Machine-learning estimates, not calculations

ML-predicted r2SCAN+rVV10 gives I4/mcm W5Si3(110) on Im-3m Li(110) a work of separation (WoS) of 2.38 J/m².
ML-predicted r2SCAN+rVV10 gives Cmce Ga(100) on P6/mmm VB2(10-11) a work of separation (WoS) of 2 J/m².
ML-predicted r2SCAN+rVV10 predicts that the C15 YNi2(100)/hexagonal aluminum nitride (10-10) interface (remark: this method failed a lab check: work of separation) has a work of separation (WoS) of 2.75 J/m².
ML-predicted r2SCAN+rVV10 gives the tetragonal yttrium disilicide (101)/orthorhombic Sr3As4(010) interface (remark: this method failed a lab check: work of separation) a work of separation (WoS) of 1.17 J/m².
ML-predicted r2SCAN+rVV10 gives the β-BeO2H2(001)/cubic TbNiSb(100) interface a work of separation (WoS) of 1.11 J/m².
ML-predicted r2SCAN+rVV10 gives Pnma LaInO3(001) on Pnma SrHfO3(001) a work of separation (WoS) of 3.09 J/m².
ML-predicted r2SCAN+rVV10 gives palladium(111) on a carbon(110) (diamond type) substrate (remark: this method failed its lab check) an interfacial cleavage energy of 4.06 J/m².
ML-predicted r2SCAN+rVV10 predicts that the δ-NbN(100)/orthorhombic magnesium heptaboride (001) interface (remark: this method failed a lab check: work of separation) has a work of separation (WoS) of 2.23 J/m².
ML-predicted r2SCAN+rVV10 gives the tetragonal dizirconium silicide (001)/cubic germanium(100) interface (remark: this method failed a lab check: work of separation) a work of separation (WoS) of 2.96 J/m².
ML-predicted r2SCAN+rVV10 predicts that the CsCl-type thorium monotelluride (110)/tetragonal lead titanate (100) interface (remark: this method failed a lab check: work of separation) has a work of separation (WoS) of 2.5 J/m².
ML-predicted r2SCAN+rVV10 predicts that the monoclinic hafnium triselenide (001)/cubic bismuth orthosilicate (110) interface has a work of separation (WoS) of 0.24 J/m².
ML-predicted r2SCAN+rVV10 gives the orthorhombic Sr3GeO(010)/tetragonal silver pertechnetate (112) interface a work of separation (WoS) of 1.96 J/m².